Machine-learning estimates, not calculations

{"compound": "SrTiO₃(110) with a Nb₅B₆(010) overlayer", "method": "ML-predicted r2SCAN+rVV10", "remark": "this method failed a lab check: work of separation", "work per unit area to separate the interface into two free surfaces [J/m2]": 2.49}
{"compound": "Fd-3m HfMo2(100) on Pnma Ir2Si(001)", "method": "ML-predicted r2SCAN+rVV10", "work per unit area to separate the interface into two free surfaces [J/m2]": 5.23}
{"compound": "Ga(010) on Ti-ended Ti2GaC(0001) (211 MAX structure)", "method": "ML-predicted r2SCAN+rVV10", "remark": "this method has passed no lab check, and failed one on pairs that react", "reversible work per unit area to separate the interface into two free surfaces [J/m2]": 3.82}
{"compound": "ScPd₃(110) with a NbIr₃(100) overlayer", "method": "ML-predicted r2SCAN+rVV10", "work per unit area to separate the interface into two free surfaces [J/m2]": 4.2}
{"compound": "Pm-3m Ba3SnO(111) on R-3m CdCl2(0001)", "method": "ML-predicted r2SCAN+rVV10", "remark": "this method failed a lab check: work of separation", "work per unit area to separate the interface into two free surfaces [J/m2]": 1.16}
{"compound": "F-43m ZnTe(100) on C2/c Li3TaO4(001)", "method": "ML-predicted r2SCAN+rVV10", "work per unit area to separate the interface into two free surfaces [J/m2]": 0.76}
{"compound": "LiTaO₃(101̄0) (lithium niobate type)–RuAl(110) interface", "method": "ML-predicted r2SCAN+rVV10", "remark": "this method failed a lab check: a work of adhesion's change between two substrates", "reversible work per unit area to separate the interface into two free surfaces [J/m2]": 1.41}
{"compound": "KBr(001) (rock salt type)–Re(0001) interface", "method": "ML-predicted r2SCAN+rVV10", "remark": "this method failed a lab check: a work of adhesion's change between two substrates", "reversible work per unit area to separate the interface into two free surfaces [J/m2]": 0.47}
{"compound": "Cu₂ZnSiTe₄(110) with a BaZrO₃(110) overlayer", "method": "ML-predicted r2SCAN+rVV10", "work per unit area to separate the interface into two free surfaces [J/m2]": 0.82}
{"compound": "NiSb(101̄1) with a Nb(110) overlayer", "method": "ML-predicted r2SCAN+rVV10", "work per unit area to separate the interface into two free surfaces [J/m2]": 3.31}
{"compound": "Pm-3m VIr3(110) on P6222 CrSi2(10-10)", "method": "ML-predicted r2SCAN+rVV10", "remark": "this method failed a lab check: work of separation", "work per unit area to separate the interface into two free surfaces [J/m2]": 5.19}
{"compound": "TaC(100) with a NbRh₃(100) overlayer", "method": "ML-predicted r2SCAN+rVV10", "work per unit area to separate the interface into two free surfaces [J/m2]": 3.59}
{"compound": "La₃TaO₇(100) with a NaCl(100) overlayer", "method": "ML-predicted r2SCAN+rVV10", "work per unit area to separate the interface into two free surfaces [J/m2]": 0.66}
{"compound": "Pm-3m CsPbCl3(100) on Fm-3m MgS(100)", "method": "ML-predicted r2SCAN+rVV10", "work per unit area to separate the interface into two free surfaces [J/m2]": 0.4}
{"compound": "Cmcm TiSi2(010) on Pca21 ZrO2(110)", "method": "ML-predicted r2SCAN+rVV10", "remark": "this method failed a lab check: work of separation", "work per unit area to separate the interface into two free surfaces [J/m2]": 1.78}
{"compound": "DyH₂(111) with a β-Co(111) overlayer", "method": "ML-predicted r2SCAN+rVV10", "work per unit area to separate the interface into two free surfaces [J/m2]": 2.41}
{"compound": "PtTe₂(0001) with a LaPb₃(111) overlayer", "method": "ML-predicted r2SCAN+rVV10", "work per unit area to separate the interface into two free surfaces [J/m2]": 0.86}
{"compound": "P-6m2 ZrTe(10-11) on P-3m1 Ta2C(01-11)", "method": "ML-predicted r2SCAN+rVV10", "work per unit area to separate the interface into two free surfaces [J/m2]": 2.69}
{"compound": "F-43m GaP(110) on Pbca HfO2(010)", "method": "ML-predicted r2SCAN+rVV10", "work per unit area to separate the interface into two free surfaces [J/m2]": 1.43}
{"compound": "P4/nmm BaHCl(001) on P-4m2 AlInAs2(100) [zincblende (110)]", "method": "ML-predicted r2SCAN+rVV10", "work per unit area to separate the interface into two free surfaces [J/m2]": 0.24}
{"compound": "HfO₂(100) (polar orthorhombic hafnia structure)–Sr(001) interface", "method": "ML-predicted r2SCAN+rVV10", "remark": "this method failed a lab check: a work of adhesion's change between two substrates", "reversible work per unit area to separate the interface into two free surfaces [J/m2]": 1.36}
{"compound": "CuInTe₂(001) with a ThSe(100) overlayer", "method": "ML-predicted r2SCAN+rVV10", "remark": "this method failed a lab check: work of separation", "work per unit area to separate the interface into two free surfaces [J/m2]": 1.25}
{"compound": "SrAgP(101̄0) with a hexagonal CdS(101̄0) overlayer", "method": "ML-predicted r2SCAN+rVV10", "work per unit area to separate the interface into two free surfaces [J/m2]": 0.63}
{"compound": "PdTe(101̄0) with a Na(100) overlayer", "method": "ML-predicted r2SCAN+rVV10", "work per unit area to separate the interface into two free surfaces [J/m2]": 1.38}